a-Si0.71Y0.29O1.09N0.51 / an ML model of a learned potential / ρ_mass: 3.4 g/cm^3
ScAlSi6Ir4 [P-4m2, #115], (0 0 1) slab / ML-r2SCAN / WF: 4.2 eV
RhSb2 (rhodium diantimonide) [P21/c, #14], O(Sb) / ML-r2SCAN with HSE06 band edges (remark: further charges may be stable) / (0/-) level relative to the valence band maximum: 0.0 eV
Sc2Ni9Ir [P-6m2, #187], (20-21) slab / ML-r2SCAN / WF: 4.3 eV